Estimated by a model fitted to DFT

With ML-estimated r²SCAN+rVV10, we obtain for a L12 Ni3Si (110)/Heusler Co2FeSi (110) junction a work of separation of 4.66 J/m². Calculations on a hexagonal TaB2 (0001)/tetragonal Ba2HfS4 (001) junction with ML-estimated r²SCAN+rVV10 (remark: this method failed a lab check: work of separation) yield a work of separation of 1.57 J/m². With ML-estimated r²SCAN+rVV10, we obtain for P4/mmm TaRu(101) on Pnnm CaCl2(100) (remark: this method failed a lab check: work of separation) a work of separation of 0.78 J/m². Calculations on CuZn (110) on FeB-type TiB (210) with ML-estimated r²SCAN+rVV10 (remark: this method has passed no lab check, and failed one on pairs that react) yield a work of separation of 3.37 J/m². With ML-estimated r²SCAN+rVV10, we obtain for I-42d CuGaS2(101) on R-3c LaAlO3(10-14) a work of separation of 1.02 J/m². Calculations on a tetragonal W5Si3 (101)/FeB-type ZrGe (010) junction with ML-estimated r²SCAN+rVV10 yield a work of separation of 3.28 J/m². Calculations on a β-WP2 (010)/rhombohedral Sr2NI (10-11) junction with ML-estimated r²SCAN+rVV10 (remark: this method failed a lab check: work of separation) yield a work of separation of 0.74 J/m². With ML-estimated r²SCAN+rVV10, we obtain for a cubic Th3P4 (110)/monoclinic As2Te3 (201) junction a work of separation of 1.02 J/m². Calculations on a body-centered tetragonal In (101)/tetragonal CdZnTe2 (100) [zincblende (110)] junction with ML-estimated r²SCAN+rVV10 (remark: this method failed a lab check: work of separation) yield a work of separation of 0.48 J/m². With ML-estimated r²SCAN+rVV10, we obtain for a hexagonal WC (10-11)/α-GaGeTe (0001) junction (remark: this method failed a lab check: work of separation) a work of separation of 1.14 J/m². Calculations on a hexagonal HfB2 (0001)/trigonal CaI2 (0001) junction with ML-estimated r²SCAN+rVV10 (remark: this method failed a lab check: work of separation) yield a work of separation of 0.42 J/m². Calculations on a tetragonal W5Si3 (101)/hexagonal Nb2GaC (0001) junction with ML-estimated r²SCAN+rVV10 yield a work of separation of 4.95 J/m². With ML-estimated r²SCAN+rVV10, we obtain for a hexagonal Zr (10-10)/tetragonal Sn (110) junction a work of separation of 3.06 J/m². With ML-estimated r²SCAN+rVV10, we obtain for a fcc Al (100)/trigonal BaZnO2 (10-10) junction (remark: this method failed a lab check: work of separation) a work of separation of 1.68 J/m². With ML-estimated r²SCAN+rVV10, we obtain for I4/mmm NbPd3(101) on P4/nmm LaCuOSe(100) (remark: this method failed a lab check: work of separation) a work of separation of 2.79 J/m². Calculations on P4/mmm BaNb4O6(001) on I4/mmm In(101) with ML-estimated r²SCAN+rVV10 yield a work of separation of 0.84 J/m². With ML-estimated r²SCAN+rVV10, we obtain for a cubic ZrN (100)/tetragonal Mn2Au (103) junction a work of separation of 1.99 J/m². Calculations on a tetragonal TiAl (001)/hexagonal NbN (10-11) junction with ML-estimated r²SCAN+rVV10 yield a work of separation of 4.29 J/m². With ML-estimated r²SCAN+rVV10, we obtain for a tetragonal CdAs2 (100)/cubic GaN (110) junction a work of separation of 1.08 J/m². Calculations on Co (0001) on CuAl2-type Ta2B (101) with ML-estimated r²SCAN+rVV10 (remark: this method has passed no lab check, and failed one on pairs that react) yield a work of separation of 4.47 J/m². With ML-estimated r²SCAN+rVV10, we obtain for Cmcm YSi(111) on F-43m YPtSb(110) (remark: this method failed a lab check: work of separation) a work of separation of 1.85 J/m². Calculations on Pm-3m HoRh(110) on P4/nmm LaSF(001) with ML-estimated r²SCAN+rVV10 (remark: this method failed a lab check: work of separation) yield a work of separation of 1.58 J/m². Calculations on Fd-3m ScNi2(111) on F-43m BAs(110) with ML-estimated r²SCAN+rVV10 (remark: this method failed a lab check: work of separation) yield a work of separation of 2.67 J/m². With ML-estimated r²SCAN+rVV10, we obtain for a cubic LaMg (100)/NaCl-type ThGe (100) junction a work of separation of 1.75 J/m². Calculations on Cr (110) on C40-type VSi2 (0001) with ML-estimated r²SCAN+rVV10 (remark: this method has passed no lab check, and failed one on pairs that react) yield a work of separation of 4.71 J/m². Calculations on a tetragonal FePt (001)/cubic ZnSe (110) junction with ML-estimated r²SCAN+rVV10 (remark: this method failed a lab check: work of separation) yield a work of separation of 1.85 J/m². With ML-estimated r²SCAN+rVV10, we obtain for a B2 VTc (100)/trigonal SnSe2 (0001) junction (remark: this method failed a lab check: work of separation) a work of separation of 3.72 J/m². Calculations on a NaTl-type LiGa (110)/orthorhombic Ni3B (011) junction with ML-estimated r²SCAN+rVV10 yield a work of separation of 3.08 J/m². With ML-estimated r²SCAN+rVV10, we obtain for a monoclinic MoO2 (100)/tetragonal MnGa (001) junction a work of separation of 2.51 J/m². With ML-estimated r²SCAN+rVV10, we obtain for a tetragonal Cr5B3 (101)/hexagonal Nb3S4 (10-10) junction a work of separation of 2.72 J/m². Calculations on a rock-salt NdS (100)/rhombohedral Ni3Se2 (10-11) junction with ML-estimated r²SCAN+rVV10 yield a work of separation of 1.6 J/m². Calculations on a fcc Pd (111)/cubic CuI (111)A junction with ML-estimated r²SCAN+rVV10 (remark: this method failed a lab check: work of separation) yield a work of separation of 1.2 J/m².